Estimates from a network trained on simulations for known or invented materials.

[an ML model of a dielectric-dependent hybrid with spin–orbit coupling] PbTiO3/LaScO3 interface grown on KTaO3(001) (remark: this method failed a lab check): electron barrier from the first layer into the second = 2.8 eV